Approximate values: calculated results with some random noise added.

Within the approximate r2SCAN+rVV10 with HSE06 band edges approximation, the barrier height for electrons going from arsenene to LaOCl for the LaOCl/arsenene vdW heterojunction takes the value 1.22 eV.
The value we adopt for the approximate r2SCAN+rVV10 unrelaxed work of separation W$_{sep}$ of the 1L antimonene/As(0001) interface is 0.21 J/m2.
The approximate r2SCAN meta-GGA result for the upper-bound estimate of the three-dimensional migration energy barrier of Cr$_{i}$ migration in Al$_2$O$_3$ (C2/m, no. 12, θ-phase, +3 charge state, unpaired electrons: 3) (remark: r2SCAN's barrier changed by +0.47 eV from the smaller supercell to the larger, so it may not be converged in the cell's size; In r2SCAN a form with the displaced host atom further from the guest, or the host further rearranged, lies up to 0.2 eV below the lowest compact form) is about 2.5 eV.
The approximate HSE06 hybrid DFT result for the pair binding energy (positive if bound) for neutral pair from neutral constituents of the tin-germanium pair (Sn$_{Si}$–Ge$_{Si}$) in alpha-quartz SiO$_2$ (P3$_2$21, no. 154) is about 0.1 eV.
Modelling the TiNBr/SnSe$_2$ vdW heterojunction (remark: this method failed a lab check: barrier for holes) with approximate r2SCAN+rVV10 with HSE06 band edges, one finds that the barrier height for holes going from SnSe$_2$ to TiNBr is 0.5 eV.
With the approximate r2SCAN meta-GGA functional, the charge-state transition level (1-/0) referenced to the VBM for the carbon-phosphorus pair (C$_{i}$–P$_{Si}$) in 4H-SiC (P6$_3$mc, no. 186) works out to 1.18 eV.
